Estimates, from a fitted model

Table. ML-estimated fundamental gap [eV].
NdErP2O8 | 7.74
Y0.1Dy1.9O3 | 5.17
Rb2.7Na0.3Ta2AsTe11 | 0.84
Ba2InAsSe0.25S4.75 | 2.50
Sb2PtS4 | 1.19
Sr0.6Ba2.4SiO (Pnma) | 0.67
Ca2SiTe4 | 1.42
TlInAs2S6 | 2.07
Fe0.97Cr0.03HO2 | 2.20
WSe1.49Te0.51 | 1.42
Sr2YTa0.95Nb0.05O6 | 4.47
Zn3AsN | 0.83
KVSe2 | 0.80
Ge0.02Pb0.98Se | 0.23
Ce2Zr2GeHf2O13 | 3.11
Rb0.25Cs0.75TbSe2 | 2.88